Task: estimate the ML-r²SCAN result for YbNiIn2 [Cmcm].
Answer: zero-point vibrational energy (ZPVE) 21.3 meV/atom

Task: estimate the ML-r²SCAN+rVV10 result for Mg3PtTe2 [Immm].
Answer: zero-point vibrational energy (ZPVE) 27.6 meV/atom

Q: What does ML-r²SCAN+U give for YPd3O6 [C2/m]?
A: The zero-point vibrational energy (ZPVE) is 66.7 meV/atom.

Task: estimate the ML-r²SCAN result for Sc6Ga6Si2GeO24 [P1].
Answer: zero-point vibrational energy (ZPVE) 77 meV/atom

Task: estimate the ML-r²SCAN result for Ba10Na6Sr5O24 [P1].
Answer: zero-point vibrational energy (ZPVE) 42.3 meV/atom

Task: estimate the ML-r²SCAN result for Zn2B5Ir4Pt2 [Cc].
Answer: zero-point vibrational energy (ZPVE) 53.8 meV/atom

Q: What does ML-r²SCAN give for Rb5PaO5 [C2/c]?
A: The zero-point vibrational energy (ZPVE) is 35.3 meV/atom.

Task: estimate the ML-r²SCAN+rVV10 result for Mn3In2Ga6Se9S6 [C2].
Answer: zero-point vibrational energy (ZPVE) 33.2 meV/atom

Q: What does ML-r²SCAN+rVV10 give for P8H7O9F [P-1]?
A: The zero-point vibrational energy (ZPVE) is 131 meV/atom.

Q: What does ML-r²SCAN+U give for Cs2ZnO3 [Cmce]?
A: The zero-point vibrational energy (ZPVE) is 42.2 meV/atom.

Q: What does ML-r²SCAN give for Ba3YIrO6 [R-3c]?
A: The zero-point vibrational energy (ZPVE) is 49.4 meV/atom.

Task: estimate the ML-r²SCAN result for Ba6Sr5CaGe6 [P-1].
Answer: zero-point vibrational energy (ZPVE) 17.0 meV/atom